Calculated results with some random noise added

According to approximate hybrid DFT (HSE06), a vacancy on the silicon sublattice neighboring silicon-site phosphorus in tetragonal ZrSiO4 (space group #141) (remark: P_Si–v_Si can rearrange into a lower defect; the host may rearrange around v_Si(-1); v_Si can rearrange into a lower defect) has a binding energy (positive if they attract) (P_Si(+1) + v_Si(-1) → P_Si–v_Si(0)) of -0.17 eV.